A fitted model's guesses for possibly hypothetical materials (not simulated directly)

At the ML-r2SCAN+rVV10 with HSE06 band edges level, a CuZn(110) coating on MgWO$_{4}$($\bar{1}$11) shows an electron barrier of 0.7 eV.

According to ML-r2SCAN+rVV10, ScGe(001) (Cmcm) with a CdCN$_{2}$(01$\bar{1}$2) (R$\bar{3}$m) overlayer (remark: this method failed a lab check) has a work of separation of 1.3 J/m².

According to ML-HSE06 hybrid DFT, Li2ThTe3 [C2/m] has an estimated band gap of 1.9 eV.

According to ML-r2SCAN meta-GGA, BaBeAsF [P4/nmm] has a bulk modulus of 59 GPa.

At the ML-r2SCAN+rVV10 level, BiIr₂O₇ [No. 14] shows an energy of formation of -0.9 eV per atom.

At the ML-r2SCAN, quasi-harmonic to first order level, Hf$_{2}$Pd$_{5}$Be$_{2}$Sn [P4/mbm, #127] shows a mean linear thermal expansion at 300 K by r2SCAN of 12 10⁻⁶/K.

According to ML-r2SCAN meta-GGA, SrPbHfGeO$_{6}$ [F$\bar{4}$3m, #216] has a bulk modulus of 185 GPa.

At the ML-r2SCAN meta-GGA level, MgSi$_{2}$O$_{5}$ [P$\bar{1}$, #2] shows a mean linear thermal expansion at 300 K of 8 ppm/K.

According to ML-HSE06 hybrid DFT, PdIn2I8 [C2/m] has an estimated band gap of 2.0 eV.

At the ML-r2SCAN meta-GGA level, Zn5Sn [C2/m] shows a shear modulus of 17 GPa.

At the ML-r2SCAN+rVV10 level, amorphous Al52Ti37Nb11 oxide (remark: a learned potential made the glass) shows a formation energy of -3.2 eV/atom.

At the ML-r2SCAN meta-GGA level, F in Ti at 700 K shows a free energy of segregation to grain boundaries of -0.2 eV.

According to ML-r2SCAN meta-GGA, BaPd$_{3}$Ag$_{9}$ [C2/m, #12] has a bulk modulus of 93 GPa.

At the ML-r2SCAN meta-GGA level, BaLaZr$_{3}$Ru$_{2}$SnGe [P4/nmm, #129] shows a bulk modulus of 69 GPa.

At the ML-r2SCAN+rVV10 level, Zn$_{34}$Ta$_{33}$Se$_{33}$ glass (at.%) (remark: a learned potential made the glass) shows a Young's modulus of 71 GPa.

According to ML-r2SCANh, LaTa$_{2}$O$_{5}$N [Pnma, #62] has an estimated band gap of 3.4 eV.

At the ML-r2SCAN meta-GGA level, Al as a dilute alloying solute in Re [P6$_{3}$/mmc, #194] shows a heat of solution from its element of -0.2 eV.

According to ML-r2SCAN+rVV10, amorphous Ti55Ca45 oxide (remark: a learned potential made the glass) has a Young's modulus of 93 GPa.

At the ML-r2SCAN meta-GGA level, Ti2SnO2 [P1] shows an energy of formation of -2.2 eV per atom.

According to ML-r2SCAN+rVV10, C$_{9}$H$_{9}$Br$_{2}$CuN$_{2}$ [C2/m, #12] has a shear modulus of 6 GPa.

At the ML-r2SCAN meta-GGA level, the a-SiO$_{2}$/a-HfO$_{2}$ interface with Nd–Ta oxide interlayer (cation ratio 50:50) (remark: a learned potential made the glass; this method failed a lab check; the HfO2 is largely crystalline) shows a threshold shift of -0.30 V.

At the ML-r2SCAN meta-GGA level, AcAgBaTe₃ [No. 62] shows an electronic permittivity by r2SCAN of 7.2.

According to ML-r2SCAN meta-GGA, BaMnVS$_{4}$ [Imm2, #44] (remark: without LO-TO splitting) has a top optical phonon of 418 cm⁻¹.

At the ML-r2SCAN meta-GGA level, Cd in the Al matrix (T = 900 K) shows a free energy of segregation to grain boundaries of -0.4 eV.

According to ML-r2SCAN+rVV10, amorphous Ga34Sn32Zn21In13 oxide (remark: a learned potential made the glass) has a formation energy of -1.8 eV/atom.

According to ML-r2SCAN+D4, Na2Sr2Ta3NbO12 [Fmm2] has an estimated band gap of 0.0 eV.

According to ML-r2SCAN meta-GGA, Na3AlP3O9N [P213] has an estimated band gap of 5.8 eV.

According to ML-r2SCAN meta-GGA, a (10$\bar{1}$0) slab of Ti$_{2}$GeC [P6$_{3}$/mmc, #194] has a surface energy of 1.8 J/m².

At the ML-r2SCAN+rVV10 level, In$_{2}$O$_{3}$–SnO$_{2}$–Ga$_{2}$O$_{3}$–ZnO glass (35 mol% In$_{2}$O$_{3}$, 33.6 mol% SnO$_{2}$, 10.9 mol% Ga$_{2}$O$_{3}$, 20.4 mol% ZnO) (remark: a learned potential made the glass) shows a density of 6.5 g/cm³.

According to ML-r2SCAN+rVV10, Ge$_{22}$Te$_{6}$Se$_{72}$ glass (at.%) (remark: a learned potential made the glass) has a Young's modulus of 13 GPa.

At the ML-r2SCAN meta-GGA level, Y$_{7}$V$_{8}$WO$_{32}$ [I$\bar{4}$, #82] shows a hole mass of 16 m_e.

At the ML-r2SCAN with HSE06 band edges level, Ni on Li's site in LiSc2O2N [P-3m1] (remark: further charges may be stable) shows a transition level above valence band (+1/0) of 2.0 eV.